Every entry in this file is a machine-learned estimate of what the listed functional would return, not a calculated or measured result. Some random noise has been added.

The segregation energy per atom (most stable interface position minus a position inside the semiconductor) that estimated r²SCAN assigns to interstitial tantalum placed at the Au3Zn-on-Si(111) interface (remark: an idealized interface) is -1.60 eV.
As for the magnesium-on-Si substitution at the SiGe(110) face beneath a layer of Ir (remark: an idealized interface), the solute segregation energy (energy with the dopant at its preferred interface site less that with it in the semiconductor) with estimated r²SCAN comes out at about -1.7 eV.
The estimated HSE06 number for the binding energy (positive if they attract) (between neutral defects) of the complex formed by the vanadium interstitial and a boron-on-germanium substitution in zincblende SiGe (long-range-ordered alloy) is 1.2 eV.
In this work, the E_bind for neutral defects (isolated defects minus complex) for the chromium-zirconium pair (Cr(Ga)–Zr(i)) in zinc-blende GaP (F-43m, cubic) at the estimated HSE06 level is 1.86 eV.
The pairing energy (neutral pair from neutral constituents, isolated defects minus complex) that estimated HSE06 assigns to a pair made of a W interstitial and an Ag interstitial (W_{i}–Ag_{i}) in quartz-type GeO2 is about 0.6 eV.
Estimated HSE06 predicts the binding energy E$_b$ (> 0 is attractive) for neutral pair from neutral constituents for Mn$_{W}$–B$_{i}$ in 2H-tungsten(IV) selenide to be 2.1 eV.
Using estimated r²SCAN, we find that the solute segregation energy (energy with the dopant at its preferred interface site less that with it in the semiconductor) for an interstitial chlorine atom placed at the GdSi-on-SiGe(110) interface (remark: an idealized interface) is about -5.6 eV.
With the estimated r²SCAN functional, the dopant segregation energy (positive if the dopant prefers the semiconductor interior to every interface site) for a single boron atom replacing Si located at the SiGe(110)/Cr boundary (remark: an idealized interface) works out to -0.9 eV.
Evaluating the relaxed work of separation for SnO(001) coated with Cu(001), with silicon at 8.7 atoms per nm² at the boundary (remark: not checked against measurements) with estimated r²SCAN gives about 0.3 J/m2.
Using estimated r2SCAN+rVV10, we find that the relaxed work of adhesion for an overlayer of Pt(111) on tetragonal zirconia-structured HfO2(101) with 0.14 ML of boron at the buried interface (remark: this method failed a lab check: a work of adhesion's change between two substrates) is 1.68 J/m2.
Estimated r²SCAN energy of segregation (dopant at the optimal interface site minus dopant in the semiconductor) for an interface between ScPd2Ga and Si(001) containing substitutional nitrogen on the Si site (remark: an idealized interface): about -2.4 eV.
The complex binding energy for neutral defects (energy released on pairing) that estimated HSE06 assigns to a pair made of a niobium atom occupying a germanium lattice site and a hydrogen atom occupying a silicon lattice site (NbGe–HSi) in zincblende SiGe (modeled as an ordered alloy) is about 2.52 eV.
